Neural-network predictions for possibly hypothetical materials (not calculations)

Crystal  Symmetry  Theory  Remark  Result
Ge₅C₂N₄ (4 0 -1) surface  Cm, monoclinic  ML-DFT-r2SCAN  -  surface energy 1.79 J/m²
Rb₂KAs  F-43m, cubic  ML-DFT-HSE06  -  predicted band gap 1.09 eV
RhPt (0001) surface  R-3m, rhombohedral  an ML model of the study of adsorption in HSE06+D4 (starting from r²SCAN's structures)  -  adsorption energy of H by HSE06+D4 -0.56 eV
barium zirconate/Ba₀.₅Sr₀.₅Ge₀.₂₅Hf₀.₇₅O₃ interface on PrScO₃(001)  -  an ML model of a dielectric-dependent hybrid with spin–orbit coupling  this method failed a lab check  hole barrier from the first layer into the second 0.01 eV